Surrogate-model predictions

| formula | space group | system | method | remark | result |
|---|---|---|---|---|---|
| α-aluminium oxide | R-3c | substitutional P impurity at the O site complexed with the Cu interstitial | surrogate HSE | - | binding energy (positive if they attract) (Fermi level at mid-gap) 1.39 eV |
| baddeleyite-type hafnium dioxide | - | substitutional Al impurity at the Hf site complexed with a substitutional Li impurity at the Hf site | ML-HSE | - | binding energy (positive if they attract) (between neutral defects) 1.38 eV |
| anatase titania | I41/amd | substitutional Cl impurity at the O site complexed with a substitutional N impurity at the O site | surrogate HSE | shallow levels aren't counted | transition level below conduction band (+6/0) 1.59 eV |
| h-BN | P63/mmc | Hf on B's site next to interstitial Mn | ML-predicted HSE | - | binding energy (positive if they attract) (Hf_B(0) + Mn_i(0) → Hf_B–Mn_i(0)) 2.26 eV |
| α-quartz SiO2 | P3221 | P on Si's site next to interstitial Si | surrogate HSE | shallow levels aren't counted | transition level below conduction band (0/-1) 1.81 eV |
| diamond cubic elemental silicon | Fd-3m | substitutional Fe complexed with a Si interstitial | estimated HSE | - | binding energy (positive if they attract) (between neutral defects) 1.65 eV |
| hexagonal La2O3 | P-3m1 | C on O's site next to Fe on La's site | ML-predicted HSE | - | binding energy (positive if they attract) (between neutral defects) 2.2 eV |
| bixbyite indium sesquioxide | Ia-3 | substitutional Mg impurity at the In site complexed with a substitutional P impurity at the O site | ML-HSE | shallow levels aren't counted | transition level above valence band (+2/0) 2.32 eV |
| 4H-carborundum | - | substitutional Ag impurity at the Si site complexed with a substitutional In impurity at the Si site | ML-predicted HSE | - | binding energy (positive if they attract) (Ag_Si(0) + In_Si(-1) → Ag_Si–In_Si(-1)) 0.06 eV |
| beta-gallia | C2/m | C interstitial complexed with an O interstitial | estimated HSE | - | binding energy (positive if they attract) (C_i(0) + O_i(0) → C_i–O_i(0)) 2.39 eV |
| Sc2O3 | Ia-3 | La migration by the vacancy mechanism, bixbyite, on Sc's site, paired with a vacancy of Sc, charge -3 | ML-r²SCAN | - | migration barrier 2.87 eV |
| wurtzite gallium(III) nitride | - | substitutional C impurity at the Ga site complexed with a substitutional F impurity at the N site | ML-predicted HSE | - | binding energy (positive if they attract) (Fermi level at mid-gap) 0.68 eV |
| zinc-blende indium(III) phosphide | F-43m | substitutional Re impurity at the In site complexed with a substitutional Zr impurity at the In site | ML-predicted HSE | shallow levels aren't counted | transition level above valence band (+3/+2) 0.3 eV |